Al3Tl/Al2O3 / ML-r2SCAN meta-GGA (remark: a learned potential made the glass; this method failed a lab check) / effective metal work function: 3.62 eV
amorphous Ge37As14Te49 / ML-r2SCAN+rVV10 (remark: a learned potential made the glass) / density: 5.35 g/cc
Li2MgTi(PO4)2(SO4) (Cc) / ML-PBE0 (remark: without LO-TO splitting) / highest phonon wavenumber at q = 0 (without LO–TO splitting): 1319 cm^-1
amorphous Te47Hf22Zr17Al14 oxide / ML-r2SCAN+rVV10 (remark: a learned potential made the glass) / density: 5.91 g/cc
amorphous Al40B41Ni13W6 / ML-r2SCAN meta-GGA (remark: a learned potential made the glass; the modulus is about 15% above a fully relaxed glass's) / Young's modulus of elasticity: 176 GPa
Ca3Ge(ClO4)2(OLi)6·3H2O (P63/mmc) / ML-r2SCAN meta-GGA / effective hole mass: 6.4 m0
crystalline HfNb/Al2O3, interfacial oxygen 4.5 nm⁻² / ML-r2SCAN meta-GGA (remark: a learned potential made the glass; this method failed a lab check) / effective metal work function: 3.69 eV
Ca3ZrGe4 (R32) / ML-r2SCAN meta-GGA / Drude plasma energy ħΩ_p: 2.10 eV
YCu4Si2(131) slab (Cmmm) / ML-RPBE / N adsorption energy (RPBE): -0.44 eV
IrGe/c-BN(001) interface / ML-r2SCAN meta-GGA / interfacial energy per unit area (γ_int): 4.43 J/m^2
BaMnS2 (P21/c) / ML-r2SCAN+rVV10 / isotopically pure average lattice thermal conductivity at 300 K (r2SCAN, BTE): 1.70 W/m-K
GaAs0.25P0.75/InP on Al0.9375Ga0.0625As(001) / ML-HSE06+SOC (remark: this method failed a lab check) / valence band offset of GaAs0.25P0.75 with respect to InP: 0.10 eV
CuGaTeS (Cc), neutral S vacancy, S-rich conditions / ML-r2SCAN+rVV10 / E_form: 2.89 eV
Fm-3m TaN(100) on R-3m RbHoO2(0001) / ML-r2SCAN+rVV10 with HSE06 band edges (remark: this method failed a lab check; 4f levels left out) / Φ_Bn: 4.39 eV
GaP0.6875As0.3125/GaP0.9375As0.0625 heterostructure on GaAs(110) / ML-HSE06+SOC (remark: this method failed a lab check) / conduction band offset of GaAs0.0625P0.9375 with respect to GaAs0.3125P0.6875: -0.05 eV
Sr5As2S2 (C2) / ML-r2SCAN+rVV10 (remark: without LO-TO splitting) / highest phonon wavenumber at q = 0 (without LO–TO splitting): 230 cm^-1
MgS(100) on top of ScVO4(101) / ML-r2SCAN+rVV10 with HSE06 band edges / valence band offset of MgS with respect to ScVO4: 2.39 eV
Bi2Ti3Pd23 (R-3m) / ML-r2SCAN meta-GGA / heat of formation: -0.36 eV atom⁻¹
glassy (SiO2)0.552(La2O3)0.149(TiO2)0.299 / ML-r2SCAN meta-GGA (remark: a learned potential made the glass) / energy of formation: -3.19 eV atom⁻¹
Ti3Rh5 (Pbam), neutral Ti vacancy, Ti-rich conditions / ML-r2SCAN meta-GGA / E_form: 3.46 eV
In2SiS (I-42d) / ML-r2SCAN+rVV10 / modulus of elasticity in shear: 23.8 GPa
Li6As3Rh3O16 (P4/mbm) / ML-r2SCAN meta-GGA / clamped-ion permittivity ε_∞ computed with the r2SCAN functional: 5.21
Ga4Ge3 (C2/c) / ML-r2SCAN meta-GGA / estimated band gap: 0.00 eV
TbBiGe (Cmcm), neutral Tb vacancy, Tb-rich conditions / ML-r2SCAN meta-GGA / E_form: 3.85 eV